# Approximate values from a learned model for possibly hypothetical materials (not simulated directly)

Calculations on IrNiIn2O6 (space group P21/c, No. 14) with ML-r²SCAN+U yield an elastic constant C13 of 134 GPa.
Calculations on ordered Ba0.5Ca0.5LaOF3 (space group Pmma, No. 51) with ML-r²SCAN yield an elastic constant C13 of 62 GPa.
With ML-r²SCAN, we obtain for Fe3Ga3Al2K2Se10 (space group P-1, No. 2) an elastic constant C13 of 14 GPa.
Calculations on ordered GdIn0.25Ga0.75Co (space group Immm, No. 71) with ML-r²SCAN yield an elastic constant C13 of 59 GPa.
Calculations on Hg5Ti2Sr (space group C2, No. 5) with ML-r²SCAN yield an elastic constant C13 of 42 GPa.
With ML-r²SCAN, we obtain for OsBiS (space group P21/c, No. 14) an elastic constant C13 of 79 GPa.
Calculations on CuYSrTe2S (space group Cmcm, No. 63) with ML-r²SCAN yield an elastic constant C13 of 28 GPa.
With ML-r²SCAN, we obtain for Fe3Pt2Al (space group Fmmm) an elastic constant C13 of 137 GPa.
With ML-r²SCAN+rVV10, we obtain for FeNd6Sb2 (space group P-62m, No. 189) an elastic constant C13 of 41 GPa.
With ML-r²SCAN+rVV10, we obtain for ordered Ca0.75Ba0.25Te (space group P4/mmm, No. 123) an elastic constant C13 of 15 GPa.
With ML-r²SCAN, we obtain for Si3GaVSe8 (space group R3m, No. 160) an elastic constant C13 of 9 GPa.
With ML-r²SCAN, we obtain for NiZr6MgLu3C5 (space group P-3m1, No. 164) an elastic constant C13 of 44 GPa.
With ML-r²SCAN+rVV10, we obtain for hexagonal CuCsCl3 (space group P6122, No. 178) an elastic constant C13 of 11 GPa.
Calculations on Ag2BaGeSb2 (space group P-3m1, No. 164) with ML-r²SCAN+rVV10 yield an elastic constant C13 of 36 GPa.
With ML-r²SCAN, we obtain for ScTaFe3Ni (space group Pnma) an elastic constant C13 of 94 GPa.
With ML-r²SCAN, we obtain for ordered MnIr2Ga0.5In0.5 (space group P4/mmm, No. 123) an elastic constant C13 of 188 GPa.
Calculations on SnCuPr (space group P-62m, No. 189) with ML-r²SCAN yield an elastic constant C13 of 55 GPa.
With ML-r²SCAN+rVV10, we obtain for SrAs3 (space group R3, No. 146) an elastic constant C13 of 25 GPa.
With ML-r²SCAN, we obtain for NbRu2Ir (space group P4/mmm) an elastic constant C13 of 226 GPa.
Calculations on ordered Sr3Hf0.5Ti0.5PbO7 (space group C2/m, No. 12) with ML-r²SCAN+U yield an elastic constant C13 of 82 GPa.
Calculations on Ti11H11ZrNO7 (space group P-1, No. 2) with ML-r²SCAN+rVV10 yield an elastic constant C13 of 98 GPa.
Calculations on MoZnNa2O6 (space group P-3m1, No. 164) with ML-r²SCAN+U yield an elastic constant C13 of 30 GPa.
Calculations on AuCuNiPd (space group R3m, No. 160) with ML-r²SCAN yield an elastic constant C13 of 114 GPa.
Calculations on Cs3HTe2 (space group P21/c, No. 14) with ML-r²SCAN yield an elastic constant C13 of 6 GPa.